Estimated by a model fitted to DFT

ML-r²SCAN+rVV10 run on β-Mo2N(001)/cubic HfO2(111) interface (remark: this method failed a lab check: work of separation) finished: work of separation = 1.89 J/m2
ML-r²SCAN+rVV10 run on tetragonal Mo5Si3(100)/trirutile MgSb2O6(100) interface (remark: this method failed a lab check: work of separation) finished: work of separation = 3.35 J/m2
ML-r²SCAN+rVV10 run on In(101) coating on TaN-terminated ε-TaN-type TaN(11−21) (remark: this method has passed no lab check, and failed one on pairs that react) finished: work of separation = 1.84 J/m2
ML-r²SCAN+rVV10 run on hexagonal Pr(0001)/TiSi2(001) (Fddd) interface finished: work of separation = 2.75 J/m2
ML-r²SCAN+rVV10 run on fcc Au(111)/NaCl-type LaBi(100) interface finished: work of separation = 1.54 J/m2
ML-r²SCAN+rVV10 run on P63/m Si3N4(10-10) on F-43m BAs(110) finished: work of separation = 1.62 J/m2
ML-r²SCAN+rVV10 run on cubic Fe(100)/tetragonal WB(001) interface finished: work of separation = 4.96 J/m2
ML-r²SCAN+rVV10 run on orthorhombic ScAlN2(010) [wurtzite (10-10)]/rhombohedral CuAlO2(11-20) interface finished: work of separation = 1.81 J/m2
ML-r²SCAN+rVV10 run on orthorhombic PdGe(101)/tetragonal FeNi(100) interface finished: work of separation = 3.52 J/m2
ML-r²SCAN+rVV10 run on Fd-3m C(111) on P4/nmm PrOI(001) finished: work of separation = 0.35 J/m2
ML-r²SCAN+rVV10 run on Pm-3m LiTl(100) on I-42m Ag2BaGeS4(001) (remark: this method failed a lab check: work of separation) finished: work of separation = 0.94 J/m2
ML-r²SCAN+rVV10 run on hexagonal Nb2AlC(0001)/cubic AuZn(110) interface finished: work of separation = 3.97 J/m2
ML-r²SCAN+rVV10 run on cubic TiN(100)/cubic ZnSe2(100) interface (remark: this method failed a lab check: work of separation) finished: work of separation = 1.09 J/m2
ML-r²SCAN+rVV10 run on fcc Cu(110)/cubic YZn(111) interface finished: work of separation = 3.05 J/m2
ML-r²SCAN+rVV10 run on P6/mmm BaAg5(10-10) on P63/mmc BaAgP(10-10) (remark: this method failed a lab check: work of separation) finished: work of separation = 0.93 J/m2
ML-r²SCAN+rVV10 run on Pt3Sn(111) on TiN(001) (rock salt structure) (remark: this method has passed no lab check, and failed one on pairs that react) finished: work of separation = 2.12 J/m2
ML-r²SCAN+rVV10 run on cubic TiN(100)/fcc Co(100) interface finished: work of separation = 2.58 J/m2
ML-r²SCAN+rVV10 run on Im-3m Mo(100) on Fm-3m HfB12(111) finished: work of separation = 5.98 J/m2
ML-r²SCAN+rVV10 run on B2 YAg(110)/α-GaGeTe(0001) interface (remark: this method failed a lab check: work of separation) finished: work of separation = 0.91 J/m2
ML-r²SCAN+rVV10 run on cubic LaPb3(111)/bcc Cr(100) interface finished: work of separation = 1.78 J/m2
ML-r²SCAN+rVV10 run on tetragonal TiH2(101)/orthorhombic Y4C5(010) interface finished: work of separation = 2.3 J/m2
ML-r²SCAN+rVV10 run on P4/mmm TiAl(101) on I4/mmm MoSi2(101) finished: work of separation = 3.4 J/m2
ML-r²SCAN+rVV10 run on monoclinic ZrTe3(001)/tetragonal Ta3B2(100) interface finished: work of separation = 2.29 J/m2
ML-r²SCAN+rVV10 run on CsCl-type NdCd(111)/trigonal Ac2O3(0001) interface (remark: this method failed a lab check: work of separation) finished: work of separation = 1.32 J/m2